formula	symmetry	case	functional	remark	result
Lu2CeSnS6(10-1)	#12	-	ML-r2SCAN+rVV10	-	VBM depth below vacuum 5.47 eV
Ta4NiP	P4/mcc	-	ML-r²SCAN	-	resistivity ρ at 300 K 63 uOhm cm
Y32Ga7Te23Se	P63/mmc	-	ML-r2SCAN+rVV10	-	predicted bandgap 0.00 eV
BaGeTeO6(0001)	#188	from the bulk band edges	ML-r²SCAN	-	VBM depth below vacuum 4.25 eV
LaCr3O6	#12	-	ML-r2SCAN+U and HSE06	-	high-frequency relative permittivity 4.27
LaNbB2	#62	neutral boron vacancy defect, B-rich conditions	ML-r²SCAN	-	defect formation energy 1.91 eV
interface of Hg0.375Cd0.125Mg0.5Te with Al0.4375In0.5625Sb, (001) orientation, at the in-plane lattice constant of In0.625Ga0.375Sb	-	-	ML-HSE06+SOC	this method failed a lab check	conduction band lineup (In0.5625Al0.4375Sb measured from Hg0.375Cd0.125Mg0.5Te) 0.14 eV
RbLaS2(0001) [R-3m]/GeTe(100) [Fm-3m] heterointerface	-	-	ML-r2SCAN+rVV10 with HSE06 band edges	-	valence band lineup (RbLaS2 measured from GeTe) 0.01 eV
amorphous Al50Si50 oxynitride with 13% N	-	-	ML-HSE	a learned potential made the glass	predicted band gap including tail states 4.76 eV
Cmcm ZrSi2(001) on Fm-3m Mg2Sn(111)	-	-	ML-r2SCAN+rVV10 with HSE06 band edges	this method failed a lab check	ΦBn 0.19 eV
Sb2Si2O7	#43	-	ML-r²SCAN	-	high-frequency relative permittivity 3.25
Sc2Nd4O9(111)	#61	-	ML-r²SCAN	4f levels left out	VBM depth below vacuum 5.41 eV
glassy La0.54Al0.21Si0.16Ta0.09O1.67	-	-	ML-r²SCAN	a learned potential made the glass	formation energy -3.44 eV atom⁻¹
AuSBr	Pmmn	(001) surface	ML-RPBE	-	ΔE_N (RPBE) 2.62 eV
I solute in Ag at 550 K	-	-	ML-r²SCAN	-	Gibbs energy of GB segregation -0.64 eV
a-Ba0.78Si0.22	-	-	ML-r²SCAN	a learned potential made the glass; the modulus is about 15% above a fully relaxed glass's	modulus of elasticity 18.1 GPa
glassy Si0.53La0.42Ti0.05O1.79	-	-	an ML model of a learned potential	-	ρ 4.21 g cm⁻³
Ca3Au2Zn2Bi4	P-3m1	-	ML-r²SCAN	-	rigidity modulus 20.5 GPa
Cu(SiO4)2	#12	-	ML-r2SCAN+rVV10	-	valence-band hole effective mass 6.8 m_0
K7SrCu3P4	#1	copper hopping between interstitial positions, ion charge: 1, path: the easiest	ML-r2SCAN+rVV10 on a learned potential's paths	-	migration barrier Em 0.47 eV
GaCr3VTe8	#8	-	ML-r²SCAN	-	average linear thermal expansion coefficient at 300 K 13.8 ppm/K
glassy Si0.6Sc0.4O1.8	-	-	ML-r²SCAN	a learned potential made the glass	formation energy -3.19 eV atom⁻¹
Li4AlRuO6(210)	#5	-	ML-r²SCAN	-	VBM depth below vacuum 5.14 eV
Ca4Ga8Ir2Pd3Pt3	P-4m2	-	ML-r²SCAN	-	plasma frequency 3.96 eV
amorphous Sn60Zn34W6 oxide	-	-	ML-r2SCAN+rVV10	a learned potential made the glass	modulus of elasticity 114 GPa
bcc W	-	Hf at infinite dilution	ML-r²SCAN	-	solution energy E_sol (elemental solute reference) -0.17 eV
MnCoPtGa(111)	#216	-	ML-r2SCAN+rVV10	-	workfunction 4.29 eV
glassy Hf0.65P0.35O2.17	-	-	ML-r2SCAN+rVV10	a learned potential made the glass	ρ 6.49 g cm⁻³
amorphous Al2O3/crystalline Ta3AuC4 interface, with 7 interfacial O atoms per nm²	-	-	ML-r²SCAN	a learned potential made the glass; this method failed a lab check	effective work function (EWF) 4.57 eV
Ca2BiF	Cmcm	-	ML-HSE	-	predicted bandgap 1.17 eV
BiSe2(10-1) [C2/m] with a HfN(100) [Fm-3m] overlayer	-	-	ML-r2SCAN+rVV10 with HSE06 band edges	this method failed a lab check	ΦBn 0.41 eV
AsTeGa2	#1	-	ML-r2SCAN+rVV10	-	valence-band hole effective mass 0.46 m_0